F9O15S3Sb3Te in P2_1/c by ML-r2SCAN and r2SCAN+rVV10 → static dielectric constant ε0 8.8
GeS3Si in P-1 by ML-r2SCAN and r2SCAN+rVV10 → static dielectric constant ε0 9.4
SiSnWSe4 in P3 by ML-r2SCAN and r2SCAN+rVV10 → static dielectric constant ε0 16.1
GeH2O13Sb4Si in P1 by ML-HSE → static dielectric constant ε0 12.7
As2In4O9 in P-1 by ML-r²SCAN → static dielectric constant ε0 11.3
Hg2Ti3O8 in C2/c by ML-r2SCAN and HSE06 → static dielectric constant ε0 37.0
TiGaO3 in P-1 by ML-r2SCAN+U and HSE06 → static dielectric constant ε0 17.0
AgKO3Zr in Cmcm by ML-r²SCAN → static dielectric constant ε0 15.7